Calculated results with some random noise added

{"compound": "hexagonal La2O3", "system": "V_O-V_O pair", "method": "approximate HSE06", "remark": "v_O–v_O(+4) may not be converged", "thermodynamic +4/+3 level above the valence band [eV]": 2.82}
{"compound": "rutile GeO2", "system": "Al_Ge-Al_Ge complex", "method": "approximate HSE06", "transition level above valence band (0/-1) [eV]": -0.53}
{"compound": "bixbyite In2O3", "system": "interstitial F next to a H_i interstitial", "method": "approximate HSE06", "transition level above valence band (+1/0) [eV]": 0.36}
{"compound": "zinc-blende CdTe", "system": "Ag occupying one Cd site adjacent to the V_Cd defect", "method": "approximate HSE06", "remark": "Ag_Cd–v_Cd can rearrange into a lower defect", "neutral complex dissociation energy [eV]": 0.27}
{"compound": "4H-SiC", "system": "Cl on C's site next to Sc on Si's site", "method": "approximate HSE06", "binding energy at E_F = mid-gap [eV]": 2.03}
{"compound": "wurtzite GaN", "system": "Li occupying one Ga site and O on the N sublattice on neighbouring sites", "method": "approximate HSE06", "reaction energy gain for Li_Ga(-2) + O_N(+1) → Li_Ga–O_N(-1) [eV]": 1.95}
{"compound": "α-Al2O3", "system": "V_Al vacancy beside substitutional C on the Al sublattice", "method": "approximate HSE06", "thermodynamic +2/+1 level above the valence band [eV]": 0.67}
{"compound": "Si2N2O", "space_group": "Cmc21", "system": "potassium migration by the interstitial mechanism, orthorhombic, charge +1", "method": "approximate r2SCAN", "migration enthalpy (along [0 0 1]) [eV]": 0.82}
{"compound": "wurtzite ZnO", "space_group": "P63mc", "system": "In atom occupying a Zn site paired with a missing Zn atom", "method": "approximate HSE06", "binding energy (positive if they attract) (Fermi level at the valence band's top) [eV]": -0.02}
{"compound": "C-type Sc2O3", "system": "complex of Si at a Sc site and a vacancy on the O site", "method": "approximate HSE06", "transition level above valence band (+3/+2) [eV]": 3.25}
{"compound": "cubic BAs", "system": "As on the B sublattice directly beside As at a site normally held by B", "method": "approximate HSE06", "binding energy (positive if they attract) (As_B(+1) + As_B(+1) → As_B–As_B(+2)) [eV]": -0.4}
{"compound": "monoclinic ZrO2", "system": "one F atom in an interstitial position adjacent to a single Ca atom replacing Zr", "method": "approximate HSE06", "remark": "Ca_Zr–F_i can rearrange into a lower defect; F_i can rearrange into a lower defect", "binding energy (positive if they attract) (Ca_Zr(-2) + F_i(-1) → Ca_Zr–F_i(-3)) [eV]": 0.13}
{"compound": "MgO", "space_group": "Fm-3m", "system": "Al substituting for Mg next to a missing Mg atom", "method": "approximate HSE06", "thermodynamic charge transition level (+2/+1) from the valence band [eV]": 0.25}
{"compound": "bulk hexagonal BN", "system": "B_N-Mg_B complex", "method": "approximate HSE06", "ε(0/-1) referenced to the valence band edge [eV]": 3.14}
{"compound": "diamond cubic Si", "space_group": "Fd-3m", "system": "Sb on Si's site next to a vacancy of Si", "method": "approximate HSE06", "defect-pair binding energy for Sb_Si(+1) + v_Si(0) → Sb_Si–v_Si(+1) [eV]": 1.45}
{"compound": "HfO2", "space_group": "Pca21", "system": "W on the Hf site", "method": "approximate HSE06", "CBM-referenced depth of ε(+2/+1) [eV]": 3.43}
{"compound": "Hf0.5Zr0.5O2 in hafnia's polar orthorhombic form, with Hf and Zr in alternate (001) planes", "system": "Si_Hf-Ta_Hf pair", "method": "approximate HSE06", "energy lowering upon pairing, Si_Hf(-1) + Ta_Hf(0) → Si_Hf–Ta_Hf(-1) [eV]": 0.5}
{"compound": "CaF2", "space_group": "Fm-3m", "system": "nearest-neighbor pair of a vacant F site and a La_Ca substitution", "method": "approximate HSE06", "reaction energy gain for La_Ca(+1) + v_F(0) → La_Ca–v_F(+1) [eV]": 0.31}
{"compound": "InGaZnO4", "space_group": "P2/m", "system": "first-neighbour pair formed by a vacancy left by a missing In atom and the Sn_Ga substitutional defect, an ordered alloy", "method": "approximate HSE06", "remark": "Sn_Ga–v_In(+2) can rearrange into a lower defect; the host may rearrange around Sn_Ga–v_In(+2); a lower state of Sn_Ga–v_In(+2) may be missing; Sn_Ga–v_In can rearrange into a lower defect; the host may rearrange around v_In(0)", "complex binding energy, Sn_Ga(+1) + v_In(0) + h⁺ → Sn_Ga–v_In(+2) [eV]": 0.42}
{"compound": "wurtzite BeO", "system": "nearest-neighbor pair of F on the O site and a F_O substitution", "method": "approximate HSE06", "neutral binding energy [eV]": 2.27}
{"compound": "zinc-blende GaAs", "system": "N on As's site next to interstitial Li", "method": "approximate HSE06", "neutral binding energy [eV]": -0.1}
{"compound": "β-Si3N4", "system": "O on N's site next to a vacancy of N", "method": "approximate HSE06", "complex binding energy, O_N(+1) + v_N(+1) → O_N–v_N(+2) [eV]": -0.12}
{"compound": "SiGe, ordered as zinc blende (the real alloy is random)", "system": "1NN complex of a single Sn atom replacing Ge with the O interstitial", "method": "approximate HSE06", "remark": "Sn_Ge–O_i(0) can rearrange into a lower defect; Sn_Ge(0) can rearrange into a lower defect", "binding energy (positive if they attract) (Fermi level at mid-gap) [eV]": 0.04}
{"compound": "zinc-blende InP", "system": "interstitial K atoms with charge +1", "method": "approximate HSE06", "migration enthalpy (in all three dimensions) [eV]": 1.16}